{"compound": "(311̄)-oriented monoclinic Mo₄V₃Ta₂ surface", "space_group": "C2/m", "method": "ML-r²SCAN", "workfunction [eV]": 4.6}
{"compound": "hexagonal BiNb₄C₃", "space_group": "P6₃/mmc", "method": "ML-r²SCAN", "shear modulus [GPa]": 99}
{"compound": "monoclinic Sc₃CsTe₅", "space_group": "C2/m", "method": "ML-r²SCAN", "electron effective mass [m_0]": 0.8}
{"compound": "zirconium nitride/AlGaN₂(0001) stack", "method": "ML-r2SCAN with HSE06 band edges", "remark": "this method failed a lab check", "electron injection barrier [eV]": 1.8}
{"compound": "orthorhombic RhRu₂₁Co₂InC₄", "space_group": "Cmc2₁", "method": "ML-r²SCAN", "plasma frequency [eV]": 2.7}
{"compound": "(111)-oriented half-Heusler SnPtZr surface", "method": "ML-RPBE", "RPBE adsorption energy of C [eV]": 2.7}
{"compound": "Ba₀.₅Pb₀.₅Zr₀.₅Ge₀.₅O₃/PbSnₓTi₁₋ₓO₃ (x = 0.5) heterostructure (substrate: LaScO₃(001))", "method": "an ML model of a dielectric-dependent hybrid + spin-orbit coupling", "remark": "this method failed a lab check", "CBM of PbSn₀.₅Ti₀.₅O₃ relative to Ba₀.₅Pb₀.₅Zr₀.₅Ge₀.₅O₃ [eV]": -0.9}
{"compound": "film of calcium chloride (010) on monoclinic alumina(100)", "method": "ML-r2SCAN+rVV10", "remark": "this method failed a lab check", "ideal work of separation (W_sep) [J m-2]": 0.3}
{"compound": "zirconium nitride (001)–lead(111) interface", "method": "ML-r2SCAN+rVV10", "remark": "this method failed a lab check", "separation work [J m-2]": 1.3}
{"compound": "ZrIr2 on AlGaAs2(001)", "method": "ML-r2SCAN with HSE06 band edges", "remark": "this method failed a lab check", "electron injection barrier [eV]": 0.7}
{"compound": "La(001) on NiGe(111) (MnP structure)", "method": "ML-r2SCAN+rVV10", "remark": "this method failed a lab check", "separation work [J m-2]": 2.9}
{"compound": "Fm-3m BaO(100) on P42/nmc ZrO2(100)", "method": "ML-r2SCAN+rVV10", "remark": "this method failed a lab check", "ideal work of separation (W_sep) [J m-2]": 1.4}